Q: What does ML-HSE06 give for MgInAu2 in P4/mmm?
A: The predicted band gap Eg is 0.00 eV.

Q: What does ML-HSE06 give for Ga7Ge8SbO28 in P1?
A: The predicted band gap Eg is 3.48 eV.

Task: estimate the ML-HSE06 result for Mg7Zr2Ta4N11 in Fdd2.
Answer: predicted band gap Eg 0.00 eV

Q: What does ML-HSE06 give for Sr2Ca3HgAs3Cl3 in Pnma?
A: The predicted band gap Eg is 1.55 eV.

Q: What does ML-HSE06 give for Mn2OBr2 in I4/mmm?
A: The predicted band gap Eg is 3.49 eV.

Q: What does ML-HSE06 give for Fr2NaRuBr6 in Fm-3m?
A: The predicted band gap Eg is 1.78 eV.

Q: What does ML-HSE06 give for PdBi2 in C2/m?
A: The predicted band gap Eg is 0.00 eV.

Task: estimate the ML-HSE06 result for Y15Sn2Ge3Te6S4 in P63/mmc.
Answer: predicted band gap Eg 0.00 eV

Q: What does ML-HSE06+D3 give for CaIn(FH)Cr2 in R-3m?
A: The predicted band gap Eg is 0.04 eV.

Q: What does ML-HSE06 give for Rb2Mn(TeO4)2·6H2O in P2_1/c?
A: The predicted band gap Eg is 3.20 eV.

Q: What does ML-HSE06 give for RuGeO in Cm?
A: The predicted band gap Eg is 0.00 eV.

Task: estimate the ML-HSE06+D3 result for CdZnSbI in Pmma.
Answer: predicted band gap Eg 1.75 eV

Task: estimate the ML-G0W0 with spin-orbit coupling result for Cs2La2US6 in C2/m.
Answer: predicted band gap Eg 2.58 eV

Task: estimate the ML-HSE06 result for ZnBr2 in R-3m.
Answer: predicted band gap Eg 4.37 eV

Q: What does ML-HSE06 give for Nd2LaS in Cmcm (remark: 4f levels left out)?
A: The predicted band gap Eg is 0.00 eV.

Task: estimate the ML-HSE06 result for KC4O3SF9 in P21/c.
Answer: predicted band gap Eg 7.91 eV

Task: estimate the ML-HSE06 result for ordered Hf0.5Ti0.5Te2 in C2/m.
Answer: predicted band gap Eg 0.00 eV

Q: What does ML-HSE06 give for AcInBr4F2 in P2_1/c?
A: The predicted band gap Eg is 3.69 eV.

Task: estimate the ML-HSE06 result for Ag2Cr2O7 in C2/m.
Answer: predicted band gap Eg 1.97 eV

Q: What does ML-HSE06 give for LiH2PO2 in C2/m?
A: The predicted band gap Eg is 7.07 eV.

Task: estimate the ML-HSE06 result for K4Ba8Ti6Zn9O31 in P2_1.
Answer: predicted band gap Eg 4.60 eV

Task: estimate the ML-HSE06 result for SrTe2P2 in P-3m1.
Answer: predicted band gap Eg 0.00 eV

Task: estimate the ML-HSE06 result for Al2In3Ga4Ge6S3 in P2/m.
Answer: predicted band gap Eg 0.00 eV

Q: What does ML-HSE06+D3 give for H2O in P-3m1?
A: The predicted band gap Eg is 7.34 eV.

Task: estimate the ML-HSE06 result for KSc2Be2AgGe2F16 in Cc.
Answer: predicted band gap Eg 5.42 eV

Q: What does ML-HSE06 give for Bi3BO3N2 in Pnma?
A: The predicted band gap Eg is 2.06 eV.

Task: estimate the ML-G0W0 with spin-orbit coupling result for HfTa2O7 in C2/c.
Answer: predicted band gap Eg 5.27 eV

Q: What does ML-HSE06 give for Rb3GaIn2O6 in C2/m?
A: The predicted band gap Eg is 3.73 eV.

Q: What does ML-HSE06 give for Cs9Rb3Mn4Br20 in Cc?
A: The predicted band gap Eg is 4.66 eV.

Q: What does ML-GW (G0W0 from r2SCAN) give for BiLa3Se6 in P2_1/m?
A: The predicted band gap Eg is 2.26 eV.

Q: What does ML-HSE06 give for LiZnF4 in Cmc21?
A: The predicted band gap Eg is 1.12 eV.

Task: estimate the ML-DD-r2SCANH with spin-orbit coupling result for Cs3K2Rb3Hf4O12 in P21/c.
Answer: predicted band gap Eg 6.67 eV